Machine-learning estimates (not simulated directly):

According to ML-r2SCAN meta-GGA, a neutral Hg vacancy (VHg) in HgTe2O5 (Pbcn, No. 60) (Hg-rich limit) has an E_form of 3.02 eV.
At the ML-r2SCAN meta-GGA level, a neutral Pt vacancy in Sc3Pt2Rh9 (Immm) (Pt-rich) shows an E_form of 2.10 eV.
According to ML-r2SCAN meta-GGA, a neutral O vacancy in Pb3BiPt4O14 (Pmma) (O-rich) has an E_form of 0.31 eV.
According to ML-r2SCAN meta-GGA, a neutral H vacancy (VH) in LiCl·2H2O (P21/c, No. 14) (H-rich limit) has an E_form of 2.80 eV.
According to ML-r2SCAN meta-GGA, a neutral Ca vacancy in LiCa3OsPd6 (R-3c) (Ca-rich) has an E_form of 3.18 eV.
At the ML-r2SCAN meta-GGA level, a neutral Fe vacancy (VFe) in FePt5Pd2 (I4/mmm, No. 139) (Fe-rich limit) shows an E_form of 1.89 eV.
At the ML-r2SCAN meta-GGA level, a neutral C vacancy (VC) in Mn3GeC (Pm-3m, No. 221) (C-rich limit) shows an E_form of 0.25 eV.
At the ML-r2SCAN meta-GGA level, a neutral Li vacancy (VLi) in Li5Au6Al (P2/m, No. 10) (Li-rich limit) shows an E_form of 1.32 eV.
At the ML-r2SCAN meta-GGA level, a neutral N vacancy in Ba3AsN (P63/mmc) (N-rich) shows an E_form of 2.43 eV.
At the ML-r2SCAN meta-GGA level, a neutral Au vacancy (VAu) in Au2CdSn2 (P63/mmc, No. 194) (Au-rich limit) shows an E_form of 0.85 eV.
At the ML-r2SCAN+U level, a neutral O vacancy (VO) in NaGaP2O7 (C2, No. 5) (O-rich limit) shows an E_form of 4.47 eV.
At the ML-r2SCAN meta-GGA level, a neutral S vacancy (VS) in HgMg2S3 (Fdd2, No. 43) (S-rich limit) shows an E_form of 2.38 eV.
According to ML-r2SCAN meta-GGA, a neutral O vacancy (VO) in SrHfO3 (Pnma, No. 62) (O-rich limit) has an E_form of 7.20 eV.
According to ML-r2SCAN+rVV10, a neutral Cl vacancy (VCl) in Ba3RaMg4Cl16 (I41/a, No. 88) (Cl-rich limit) has an E_form of 4.64 eV.
At the ML-r2SCAN meta-GGA level, a neutral Al vacancy (VAl) in Ta2W2AlC3 (R-3m, No. 166) (Al-rich limit) shows an E_form of 0.99 eV.
At the ML-r2SCAN meta-GGA level, a neutral Fe vacancy in Ta2FeCu3 (P4/mmm) (Fe-rich) shows an E_form of 1.16 eV.
According to ML-r2SCAN meta-GGA, a neutral Ru vacancy in NbV6Ru5 (Cmmm) (Ru-rich) has an E_form of 2.20 eV.
According to ML-r2SCAN meta-GGA, a neutral S vacancy in VMo2S6 (P42/mnm) (S-rich) has an E_form of 2.00 eV.
At the ML-r2SCAN meta-GGA level, a neutral Si vacancy (Vac(Si)) in VCoSi (P-62m, No. 189) (Si-rich limit) shows an E_form of 3.20 eV.
At the ML-r2SCAN meta-GGA level, a neutral Ti vacancy (VTi) in Ti5Cr4Mn (P4/mmm, No. 123) (Ti-rich limit) shows an E_form of 2.46 eV.
At the ML-r2SCAN+rVV10 level, a neutral Hg vacancy (VHg) in Sr2HgSn (Fm-3m, No. 225) (Hg-rich limit) shows an E_form of 0.85 eV.
At the ML-r2SCAN meta-GGA level, a neutral As vacancy (Vac(As)) in Y4V3Sn2As5 (P21, No. 4) (As-rich limit) shows an E_form of 3.29 eV.
According to ML-r2SCAN meta-GGA, a neutral Li vacancy (VLi) in Li2Zr3N4 (P-3, No. 147) (Li-rich limit) has an E_form of 0.95 eV.
According to ML-r2SCAN meta-GGA, a neutral Sc vacancy (VSc) in Sc7O2N5 (Immm, No. 71) (Sc-rich limit) has an E_form of 3.20 eV.